Source of all values: a machine-learned model estimating the named method's output, not calculations or measurements. Some random noise has been added.

The surrogate HSE06 complex binding energy (sum of the two neutral formation energies minus that of the neutral pair) for a single La atom replacing Sn adjacent to Co at an interstitial site in litharge-type SnO is 0.73 eV.
The surrogate HSE06 data give the neutral-state binding energy for S at an interstitial site paired with Ti at a site normally held by Zr at nearest-neighbour distance in monoclinic ZrO2 as 0.8 eV.
Question: For the first-neighbour pair formed by Ca on the B sublattice and the vanadium interstitial in bulk hexagonal BN (remark: all defects neutral), what is the pairwise binding energy in surrogate HSE06? Answer: 6.1 eV.
Entry for K(110) in contact with molybdenum disilicide-type WSi2(001) across an interface containing Si at a dose of 4.1e14 cm^-2 (remark: this method has passed no lab check, and failed one on pairs that react): surrogate r2SCAN+rVV10 relaxed work of separation (impurity left on the energetically preferred surface) = 1.5 J/m².
For a defect pair in SiGe (F-43m) with the Ta_Ge substitutional defect next to the Sb_Ge substitutional defect, we find the surrogate HSE06 association energy (energy released on pairing, with all species neutral) to be about 0.3 eV.
Surrogate r2SCAN+rVV10 puts the relaxed work of separation (cost per unit area of detaching the film, with the impurity on the more favourable face) for W(110)/V-ended A15-type V3Si(001) with 2.3e14 B atoms per square centimetre between film and substrate (remark: this method has passed no lab check, and failed one on pairs that react) at 4.94 J/m².
The value we adopt for the surrogate HSE06 interstitial binding energy (relative to the existing neutral cluster and a distant neutral interstitial, positive if bound) of a vacant site bordered by three Te in substitutional positions in silicon after capturing one Zr atom in an interstitial position is 1.5 eV.
Surrogate HSE06 puts the neutral-state binding energy for the first-neighbour pair formed by a single Bi atom replacing O and one Co atom in an interstitial position in LaAlO3 at 2.94 eV.
Result for the TiN(001)/MnP-type PtSi(111) boundary decorated with F at a coverage of 0.13 ML (remark: this method has passed no lab check, and failed one on pairs that react), surrogate r2SCAN+rVV10 level, relaxed work of separation: 1.27 J/m2.
We report the surrogate HSE06 incremental interstitial binding energy for silicon containing one Mo atom in an interstitial position attached to the dopant-decorated vacancy S4V (remark: all defects neutral) as about 0.5 eV.
The pair stabilization energy (energy saved by combining two neutral defects into a neutral complex) for Ca on the Si sublattice and Ta occupying one Si site in adjacent positions in the SiGe, ordered as zinc blende (the real alloy is random) lattice, according to surrogate HSE06, is 1.5 eV.
According to surrogate r2SCAN, the interfacial dopant segregation energy for Ru at an interstitial site in the interfacial region of amorphous Mg0.8Al0.2O1.1/Si(001) (remark: an idealized interface; a learned potential made the glass) equals -0.7 eV.
In the case of the Pt_i defect next to substitutional Sb on the Te site in zinc-blende ZnTe, the binding energy (neutral pair relative to its separate neutral parts, positive if bound) from surrogate HSE06 is 1.8 eV.
With exchange and correlation described by surrogate r2SCAN+rVV10, the work of separation (relaxed, with the impurity staying on whichever surface gives the lower energy) for an overlayer of Ni(111) on α-silicon nitride-type Si3N4(0001) with 1.2e15 atoms/cm² of N at the buried interface (remark: this method failed its lab check) is 2.1 J/m².
Evaluating the binding energy (drop in energy from two distant neutral defects to one neutral pair) for substitutional Na directly beside substitutional Na in Ge (Fd-3m) with surrogate HSE06 gives 2.55 eV.
For a pair of adjacent defects in monolayer WSe2 comprising Li occupying one W site and one Nb atom adsorbed on the sheet (remark: all defects neutral), the binding energy at the surrogate HSE06 level of theory is about 5.2 eV.
For SiGe (F-43m) with a single Mn atom replacing Si sitting right next to the Ba-on-Ge substitution, the pair binding energy (energy of the isolated neutral defects minus that of the neutral pair) expected from surrogate HSE06 is 2.0 eV.
